Approximate values: calculated results with some random noise added.

Method: approximate HSE06 with spin–orbit coupling; property: valence band discontinuity ΔE_v (positive if higher in the first layer); structure: In0.625Al0.375As0.5625P0.4375/In0.75Ga0.25As0.375P0.625 on InP0.9375Sb0.0625(001); value: -0.25 eV.
Our approximate HSE06 hybrid DFT estimate of the pair binding energy (isolated defects minus complex) for V_Zr^{0} + H_i^{+1} -> (V_Zr–H_i)^{+1} for the V_Zr–H_i pair in zircon (ZrSiO4) (remark: the host may rearrange around v_Zr–H_i(+1); the host may rearrange around v_Zr(0)) is about 1.5 eV.
We report the approximate HSE06 hybrid DFT pair binding energy (isolated defects minus complex) for neutral pair from neutral constituents for the Ga_Sn–H_i pair in rutile SnO2 as 3.55 eV.
For the Au_Si–C_i pair in diamond cubic Si (No. 227) (remark: Au_Si–C_i(-1) can rearrange into a lower defect; Au_Si–C_i can rearrange into a lower defect), the approximate r2SCAN meta-GGA ε(-1/-2) − E_v is about 1.13 eV.
Entry for the W Σ9(114) grain boundary with a vacancy at the loose site: approximate r2SCAN (Ansatz, on a learned potential's structure, mesh ang: 24, spin orbit: True) segregation energy per defect = -3.30 eV.
In the case of the N_O–W_In pair in bixbyite In2O3, the relative energy of the most stable configuration found at 4.34 Å separation (q = +2, closest pair set to zero) from approximate r2SCAN meta-GGA is about 0.9 eV.
With the approximate HSE06 hybrid DFT functional, the metastable E_c − ε(+2/+1) for the Ti_Ga–V_O pair in β-Ga2O3 (No. 12) works out to 1.76 eV.
Method: approximate HSE06 hybrid DFT; property: pair binding energy (isolated defects minus complex) for neutral pair from neutral constituents; structure: the H_i–O_i pair in bixbyite In2O3 (No. 206); value: 0.78 eV.
In approximate HSE06 hybrid DFT, the impurity segregation energy (interface minus bulk Al0.5Ga0.5As) associated with Sn in place of Al or Ga at the interface of Al0.5Ga0.5As on GaAs(001) (1.56×10¹⁴ per cm²) is about 0.02 eV.
Evaluating the segregation energy E_seg from the bulk for the boron impurity occupying silicon site 2 in plane 2, surrounded by 4 Si, at an amorphous Ni0.50Si0.50 contact on silicon (sample 2) with approximate r2SCAN (VASP, relaxed) gives 0.13 eV.
